Learned estimates of DFT results for real and hypothetical materials:

Formula & Space group & Method & High-frequency dielectric constant \\
\hline
Zr2TaNb3N8O2 & Cmc2_1, no. 36 & ML-HSE06, on the structure from r2SCAN & 8.4 \\